Estimates for ideal, clean interfaces

cubic CoGa(110)/tetragonal SnO2(110) by surrogate r2SCAN+rVV10 (remark: this method failed a lab check: work of separation) -> work of interfacial separation 1.27 J m-2
Pm-3m Fe4N(111) on Pnma SrZnO2(001) by surrogate r2SCAN+rVV10 (remark: this method failed a lab check: work of separation) -> work of interfacial separation 2.2 J m-2
tetragonal AuI(001)/cubic CdS(110) by surrogate r2SCAN+rVV10 -> work of interfacial separation 0.2 J m-2
fcc Rh(111)/cubic CsH(100) by surrogate r2SCAN+rVV10 (remark: this method failed a lab check: work of separation) -> work of interfacial separation 1.5 J m-2